# A fitted model's guesses (not first-principles results)

We ran ML-r2SCAN+rVV10 with HSE06 band edges on the Ti3InN(100) (Pm-3m)/PbSe(110) (Fm-3m) interface (remark: this method failed a lab check) and found that its p-type Schottky barrier is 0.51 eV.
We ran ML-r2SCAN+rVV10 with HSE06 band edges on the Ir(110) (Fm-3m)/Sb2Se3(100) (Pnma) interface (remark: this method failed a lab check) and found that its p-type Schottky barrier is 0.57 eV.